ML-r²SCAN shifted to the HSE06 gap gives Rb<sub>2</sub>ZrO<sub>3</sub> in Cmce a birefringence at 589 nm of 0.04.
ML-r²SCAN+rVV10 predicts that non-crystalline Ge<sub>9</sub>Sb<sub>49</sub>Se<sub>19</sub>Te<sub>23</sub> (remark: a learned potential made the glass) has a mean coordination of 3.
ML-r2SCAN gives Eu3Pd2Sn4 in C2/m an interband ε2 (1.5 eV) of 19.
ML-HSE06 predicts that Na<sub>2</sub>PbPtBr<sub>6</sub> in R3 has an estimated least direct gap of 2.6 eV.
ML-r2SCAN predicts that RhPd<sub>6</sub>Au in I4/mmm has an elastic constant (C33) of 230 GPa.
ML-r²SCAN+rVV10 gives C<sub>28</sub>H<sub>32</sub>MnN<sub>10</sub>O<sub>8</sub> in P-1 a hole density of states mass of 13 m_e.
ML-r2SCAN gives SrCo<sub>3</sub>Os<sub>4</sub> in I4/mmm a density of 13 g/cm³.
ML-r2SCAN predicts that Ca<sub>4</sub>Si<sub>4</sub>Ge in Fm-3m has a vibrational free energy (50 K) of 37 meV/atom.